Surrogate-model predictions

estimated HSE06 gives a complex of potassium at an interstitial site and chlorine at an interstitial site in 4H-SiC (space group No. 186) a binding energy (positive if they attract) (Cl_i(-1) + K_i(+1) → Cl_i–K_i(0)) of 0.89 eV.

ML-predicted HSE06 predicts that a complex of nickel at an interstitial site and lithium at an interstitial site in monoclinic HfO2 (space group No. 14) has a binding energy (positive if they attract) (Li_i(+1) + Ni_i(+2) → Li_i–Ni_i(+3)) of -0.27 eV.

ML-predicted r2SCAN gives interstitial rhenium (Re(i)) diffusion in Al2O3 (space group No. 12) (θ-phase, charge state 0) a migration barrier of 0.55 eV.

ML-predicted HSE06 predicts that Mg on Ga's site next to a vacancy of N in wurtzite GaN (space group P63mc) (remark: shallow levels aren't counted) has a transition level above valence band (+2/0) of 0.77 eV.

ML-estimated HSE06 predicts that a complex of a silicon-on-zirconium substitution and a beryllium-on-zirconium substitution in baddeleyite (ZrO2) has a binding energy (positive if they attract) (Fermi level at the conduction band's bottom) of 0 eV.

estimated HSE06 gives a complex of a substitutional palladium dopant and a substitutional gold dopant in Si (remark: shallow levels aren't counted) a transition level below conduction band (+1/0) of 0.81 eV.

ML-estimated HSE06 gives S on O's site next to Si on La's site in rhombohedral LaAlO3 (space group R-3c) a binding energy (positive if they attract) (S_O(0) + Si_La(+1) → S_O–Si_La(+1)) of 1.19 eV.

ML-estimated HSE06 predicts that a complex of a silicon-on-aluminum substitution and a niobium-on-aluminum substitution in AlN (remark: shallow levels aren't counted) has a transition level above valence band (0/-1) of 4.97 eV.

ML-HSE06 gives a complex of potassium at an interstitial site and an antimony-on-zinc substitution in zinc-blende ZnS (remark: shallow levels aren't counted) a transition level above valence band (+2/+1) of 1.92 eV.

ML-r2SCAN predicts that interstitial nitrogen (N(i)) diffusion in ordered Hf0.5Zr0.5O2 (space group No. 7) (ordered ferroelectric, charge state +1) has a migration barrier of 1.24 eV.

ML-HSE06 predicts that Nb migration by the interstitial mechanism in GeO2 (space group P42/mnm) (rutile, charge +1) has a migration barrier of 1.73 eV.

ML-predicted HSE06 predicts that P on O's site next to a vacancy of Sc in cubic Sc2O3 (space group Ia-3) has a binding energy (positive if they attract) (P_O(+3) + v_Sc(-3) → P_O–v_Sc(0)) of 4.9 eV.

estimated HSE06 predicts that Cd on In's site next to interstitial Cr in zinc-blende InP (space group F-43m) has a binding energy (positive if they attract) (Fermi level at the valence band's top) of 0.91 eV.

ML-HSE06 predicts that a complex of lithium at an interstitial site and a zinc antisite on the oxygen site in ZnO has a binding energy (positive if they attract) (Fermi level at the conduction band's bottom) of 0.45 eV.

ML-HSE06 gives a complex of nitrogen at an interstitial site and an arsenic-on-oxygen substitution in alpha-quartz SiO2 (space group No. 154) a binding energy (positive if they attract) (Fermi level at mid-gap) of 2.62 eV.

estimated HSE06 gives a complex of a silicon-on-gallium substitution and a hafnium-on-gallium substitution in β-Ga2O3 (space group No. 12) a binding energy (positive if they attract) (Fermi level at the conduction band's bottom) of -0.28 eV.

ML-predicted HSE06 predicts that a complex of hydrogen at an interstitial site and cobalt at an interstitial site in rutile TiO2 (remark: shallow levels aren't counted) has a transition level above valence band (+1/0) of 3.16 eV.

estimated HSE06 gives interstitial tellurium (Te(i)) diffusion in AlAs (charge state +2) a migration barrier of 1.55 eV.